Approximate values from a learned model for materials that may not exist (not calculations)

Within ML-DFT (r2SCAN), Mg16FeAl12 [Cm] is found to have a plasma energy of 3.15 eV. Within ML-DFT (r2SCAN), Sr4Ca2InRh3 [Immm] (remark: without LO-TO splitting) is found to have a highest Γ-point phonon frequency of 204 cm-1. Within ML-r2SCAN+rVV10, the (10-12) GeOSe surface [P-3m1] is found to have an IP of 6.08 eV. Co0.53Nb0.22Si0.15Hf0.1 metallic glass was studied in ML-DFT (r2SCAN) (remark: a learned potential made the glass; the modulus is about 15% above a fully relaxed glass's), where its Young's modulus (Y) equals 163 GPa. an amorphous SiO2–HfO2 dielectric stack incorporating a layer of Yb–Ti–O with cation fractions of 75% Yb and 25% Ti was studied in ML-DFT (r2SCAN) (remark: a learned potential made the glass; this method failed a lab check; the HfO2 is largely crystalline), where its V_th shift equals -0.153 V. amorphous Al78Co22 oxide was studied in ML-DFT (r2SCAN) (remark: a learned potential made the glass), where its static dielectric constant equals 9.6. a-ZrO2 with a crystalline RuV overlayer, with 7 O/nm² at the interface was studied in ML-DFT (r2SCAN) (remark: a learned potential made the glass; this method failed a lab check), where its gate electrode EWF equals 4.46 eV. Yb3Ge5 on 6H-SiC(0001) was studied in ML-r2SCAN with HSE06 band edges (remark: this method failed a lab check), where its n-type Schottky barrier equals 0.97 eV. Within ML-DFT (r2SCAN), the (211) surface of Fe3Ni [Fm-3m] is found to have a work function φ of 4.21 eV. Within ML-DFT (r2SCAN), a neutral missing sulfur atom (V(S)) in KYMgSeS2 [R3m] (at the S-rich extreme) is found to have a formation energy of 5.06 eV. Within ML-r2SCAN+rVV10 with HSE06 band edges, a RhTe(10-11) [P63/mmc]/GeO2(100) [P42/mnm] Schottky contact (remark: this method failed a lab check) is found to have an n-type Schottky barrier of -0.07 eV. a-B0.64H0.32Ta0.04 (mass density 1.725 g cm⁻³) was studied in ML-r2SCAN+rVV10 (remark: a learned potential made the glass), where its Young's modulus (Y) equals 130 GPa.